Source of all values: a machine-learned model estimating the named method's output, not calculations or measurements. Some random noise has been added.

The short answer is that the ML-HSE06 pair binding energy (energy of the isolated neutral defects minus that of the neutral pair) for a pair of adjacent defects in monolayer MoTe2 comprising Li substituting for Te and P occupying one Mo site is 1.93 eV.
Note on Ru(0001) bonded to delafossite-type PdCoO2(01-12) with a sheet density of 7.3e14 Cr atoms per cm² in between (remark: this method has passed no lab check, and failed one on pairs that react): work of separation after relaxation with ML-r2SCAN+rVV10 is 3.47 J/m2.
We report the ML-HSE06 binding energy for the centre in zinc-blende CdTe resulting from the capture of an interstitial Pd atom by a vacancy on the Cd sublattice (remark: all defects neutral) as 2.0 eV.
The ML-HSE06 result for the pair binding strength (energy by which the neutral pair lies below its separate neutral constituents) of germanium containing a single Te atom replacing Ge and the Na_i defect as nearest neighbours is 0.39 eV.
With exchange and correlation described by ML-r2SCAN+rVV10, the relaxed work of separation (impurity left on the energetically preferred surface) for the Mo(110)/Si-ended CoSi(111) (FeSi structure) stack with 4.0e14 atoms/cm² of H between the layers (remark: this method has passed no lab check, and failed one on pairs that react) is 3.8 J/m2.
[ML-r2SCAN] The best-site segregation energy for the Ta5Si3 (relaxed from COD 1528331)/Ge(001) heterointerface hosting a single As atom replacing Ge (remark: an idealized interface) is -1.4 eV.
If ML-r2SCAN is used for a substitutional Sb atom at the interface of RuO2 (rutile type) on Si(110) (remark: an idealized interface), the resulting segregation energy (final minus initial energy as the dopant leaves the semiconductor interior for the best interface site) is about -0.26 eV.
Note on the Mg(0001)/Hf-ended SrHfO3(101) (orthorhombic perovskite structure) interface after the addition of S at a dose of 9.8e14 cm^-2 (remark: not checked against measurements): relaxed work of separation (impurity left on the energetically preferred surface) with ML-r2SCAN is 1.4 J/m².
The ML-r2SCAN interfacial work of separation for La2SiO5(100) (X1 oxyorthosilicate structure) covered first with Cl at a dose of 1.0e15 cm^-2 and then with Rh(111) (remark: not checked against measurements) is 0.4 J/m2.
Evaluating the binding energy (neutral pair relative to its separate neutral parts, positive if bound) for the Pd-on-Ge substitution paired with the Y_Ge substitutional defect at nearest-neighbour distance in SiGe with ML-HSE06 gives about 1.68 eV.
The entry for the nearest-neighbour configuration of Ga occupying one Ge site and one Pt atom in an interstitial position in SiGe records the ML-HSE06 neutral complex binding energy as 1.6 eV.
With ML-HSE06, the pairing energy (isolated neutral defects minus neutral pair, positive if bound) for one Si atom in place of a host Se atom paired with the Al_W substitutional defect at nearest-neighbour distance in bulk 2H-WSe2 is 1.0 eV.
For a system consisting of a film of Sn(100) on SiC(11-20) (4H structure) with an amount of O equivalent to 1/3 ML at the interface (remark: this method failed its lab check), the ML-r2SCAN+rVV10 work of separation (relaxed, with the impurity staying on whichever surface gives the lower energy) is 2.87 J/m2.
We consider BAs with a single Ag interstitial sitting right next to the Cu-on-B substitution (remark: all defects neutral), for which the ML-HSE06 pair binding energy is 3.00 eV.
System: the Te_O substitutional defect next to the Ru interstitial in ZrO2 (P21/c); functional: ML-HSE06; binding energy (neutral pair relative to its separate neutral parts, positive if bound): about 0.07 eV.
Density functional theory with ML-HSE06 puts the complex binding energy (sum of the two neutral formation energies minus that of the neutral pair) for a complex of P at a site normally held by Si and interstitial Ti at nearest-neighbour separation in SiC (F-43m) at 1.1 eV.
